Estimates, from a fitted model

ML-estimated lattice part of the thermal conductivity [W/m·K]:
cubic ScCr13 (Fm-3c) | 28.8
Eu3ErSb6As3 | 0.99
CoMoP2 | 18.7
CuSnPd | 1.67
SnAg2Te2 | 0.364
Hg0.7Cd0.3Cu2Se2 | 0.68
LaSnAg | 2.76
SiAlTe3 | 1.88
Nd0.595Y0.255Fe4Mg12 | 2.54
RuTl3 | 1.12
YbSn7Au3 | 1.26
VCuSn (F-43m) | 4.68
InSb3 | 1.60
RuAs6Pd | 4.39
LaCo0.9Ir0.1Sb | 2.10
DyAs2Ru2 | 5.2